Machine-learning estimates, not calculations

formula, space group, system, method, result
HfO2, Pca21, "C on O's site next to interstitial vanadium (V, which isn't a vacancy)", ML-predicted HSE, "pairing energy (C_O (q = -1) + vanadium_i (q = +2) -> (C_O–vanadium_i) (q = +1), positive = bound) 2.41 eV"
alpha-Al2O3, -, interstitial Ni next to interstitial vanadium, ML-predicted DFT-HSE06, binding energy of the complex for (Ni(i)–vanadium(i))′′ from Ni(i)′ + vanadium(i)′ (energy released on pairing) 1.14 eV